# Machine-learning estimates for materials that may not exist

amorphous B77Ti23 oxide | ML-r2SCAN+rVV10 (remark: a learned potential made the glass) | density 2.36 g/cm³
MgScN(001) surface (P4/nmm) | ML-DFT-r2SCAN | work function 3.37 eV
La4AlGa10Si3(113) surface (P4/mmm) | ML-DFT-r2SCAN | surface energy 0.82 J/m²
cubic YN (100)/rhombohedral RbLaO2 (0001) heterojunction | ML-r2SCAN+rVV10 with HSE06 band edges | valence offset (film less substrate) -0.64 eV
gallium nitride (GaN) (P63mc), point defect Zn_Ga | ML-DFT-HSE06 (remark: further charges may be stable) | transition level above valence band (0/-1) 0.32 eV
KNaSiO3(1-10) surface (P-1), from the bulk band edges | ML-DFT-HSE06 | ionization energy 5.41 eV
VSb4O12(100) surface (P1), from the bulk band edges | ML-r2SCAN+U | ionization energy 8.09 eV
non-crystalline Al0.56Si0.25Ti0.19O1.72 | an ML model of a learned potential | density 2.89 g/cm³
MgBeZnSe3 (Cc) | ML-DFT-r2SCAN | electronic permittivity by r2SCAN 5.36
Ni7Se2(10-4) surface (P21/c) | ML-DFT-r2SCAN | work function 4.66 eV
NaSbO3/Ca0.5Ba0.5TiO3 interface, strained to KTaO3 (001) | an ML model of a dielectric-dependent hybrid+SOC (remark: this method failed a lab check) | hole barrier from the first layer into the second -0.82 eV
NiNaIn2 (P4/mmm) | ML-DFT-PBEsol | estimated band gap 0.00 eV